Q: What does ML-r2SCAN+rVV10 give for CdKMgPrS4 (02-21) [P3m1] (remark: 4f levels left out)?
A: The ionization potential is 5.02 eV.

Task: estimate the ML-DFT-r2SCAN result for C4KLaN8Si [P2_12_12] (remark: without LO-TO splitting).
Answer: top optical phonon 2350 cm⁻¹

Q: What does ML-r2SCAN+D3 give for a-As10Sb24Se66 (at.%) (remark: a learned potential made the glass)?
A: The formation energy is -0.09 eV/atom.

Task: estimate the ML-r2SCAN+rVV10 result for C14H18Cl4O4S2 [P-1].
Answer: hole mass 7.9 m_e

Q: What does ML-r2SCAN+rVV10 give for CdSe2Sr (101) [Pnma]?
A: The surface energy is 0.58 J/m².

Q: What does an ML model of the study of a defect (r2SCAN, against HSE06's band edges) give for an interstitial K atom in zinc diphosphide [P2_1/c] (remark: further charges may be stable)?
A: The defect's formation energy in mid-gap, under the growth that favours it is 2.19 eV.

Q: What does ML-r2SCAN+rVV10 give for Zr70Co13As17 amorphous alloy (at.%) (remark: a learned potential made the glass)?
A: The formation energy is -0.48 eV/atom.

Task: estimate the ML-DFT-HSE06 result for PtRb2 [Pn-3m].
Answer: electronic permittivity 5.04

Q: What does ML-r2SCAN+rVV10 give for CsGe2Tl2 (112) [I4/mmm]?
A: The work function is 3.43 eV.

Q: What does ML-DFT-r2SCAN give for amorphous SiO2/HfO2 with an oxide layer of 75% Te and 25% Pa (remark: a learned potential made the glass; this method failed a lab check; the HfO2 is largely crystalline)?
A: The threshold shift is -0.770 V.

Q: What does ML-DFT-r2SCAN give for FeNiSe (30-32) [P-62m]?
A: The surface energy is 0.62 J/m².

Task: estimate the ML model of a dielectric-dependent hybrid + SOC result for the interface of KxNa1−xNbO3 (x = 0.5) with KSbO3, strained to Ba0.5Sr0.5Zr0.75Ti0.25O3 (001) (remark: this method failed a lab check).
Answer: hole barrier from the first layer into the second 0.34 eV

Q: What does ML-DFT-r2SCAN give for the BeCu/GaAs(001) contact?
A: The interface energy is 1.36 J/m².

Q: What does ML-DFT-r2SCAN give for Co9Cu3Au4 [P2/c]?
A: The energy of formation is 0.10 eV per atom.

Task: estimate the ML-DFT-r2SCAN result for wurtzite-stannite Ag2HgS4Sn (010).
Answer: surface energy 0.16 J/m²

Task: estimate the ML-DFT-r2SCAN result for Ga2Sb2Ti5 (100) [Cmce].
Answer: adsorption energy of O by r2SCAN -2.69 eV